Machine-learning estimates, not calculations

| crystal | space group | system | theory | Eb for Sn(Ti)[0] + V(O)[2+] → (Sn(Ti)–V(O))[2+] (positive if bound) [eV] |
|---|---|---|---|---|
| rutile TiO2 | P42/mnm | Sn(Ti)-V(O) complex | ML-predicted HSE06 hybrid DFT | 0.02 |